V4SiTe4Se4 (F-43m) / ML-DFT-HSE06 / estimated electronic band gap: 0.62 eV
TiCr₂ contact on ZnTe (001) / ML-DFT-r2SCAN / energy per unit interface area: 0.75 J m-2
RbSeO3F (P-3m1) / ML-DFT-r2SCAN / hole mass: 9.2 m_0
Mo2Nb (I4/mmm) / ML-DFT-r2SCAN / estimated electronic band gap: 0.00 eV
Ir₂MnN(100) surface (Fm-3m) / ML-DFT-r2SCAN / surface energy σ: 1.60 J m-2
P6₃/mmc SrCuAs (10-10) covered by Cmce KO (010) / ML-r2SCAN+rVV10 (remark: this method failed a lab check) / work of separation W_sep: 0.71 J m-2
Cs₄HBr₂F (P2/m) / ML-r2SCAN+rVV10 / effective mass of electrons: 0.70 m_0
MgHfN₂ (I4₁/amd) / ML-HSEsol / optical permittivity ε_opt: 6.98
Ca4Ga2Si2O11 (C2), Ga on Ca's site / ML-DFT-HSE06 (remark: further charges may be stable) / transition level ε(0/-1) measured from the VBM: 3.88 eV
SIrAl₄Si₂(102) surface (P4/mmm) / ML-DFT-r2SCAN / work function: 4.44 eV
interface between Li (110) and Ta-terminated TaN (10−12) (tungsten carbide type) / ML-r2SCAN+rVV10 (remark: this method failed a lab check) / work of separation W_sep: 2.33 J m-2
NbCrRh₆ (P-6m2) / ML-DFT-r2SCAN / estimated electronic band gap: 0.00 eV
Pa₅Ga₃ (P6₃/mcm), neutral gallium vacancy (V_Ga), under gallium-rich conditions / ML-DFT-r2SCAN / formation energy: 2.41 eV
TlIrF₆ (R-3), at T = 300 K / ML-DFT-r2SCAN / phonon thermal conductivity of the isotopically pure crystal: 0.92 W/(m K)
Pm-3m ScAl₃ (110)/Pnma CaSnO₃ (010) / ML-r2SCAN+rVV10 with HSE06 band edges (remark: this method failed a lab check) / n-type Schottky barrier: 0.41 eV
amorphous Sn55Al23As22 oxide / ML-r2SCAN with HSE06's shift (remark: a learned potential made the glass; this method failed a lab check) / estimated band gap energy by the Tauc method: 2.88 eV